material=F6K2NaY, property=ML-estimated highest optical phonon frequency, value=497 cm-1
material=orthorhombic Ca4O21Se6V2 (Fdd2, no. 43), property=ML-estimated highest optical phonon frequency, value=914 cm-1
material=cubic Al5O12Sm3 (Ia-3d, no. 230), property=ML-estimated highest optical phonon frequency, value=847 cm-1
material=Sr2CaOsO6, property=ML-estimated highest optical phonon frequency, value=743 cm-1
material=Li0.05Na0.95CNO, property=ML-estimated highest optical phonon frequency, value=2236 cm-1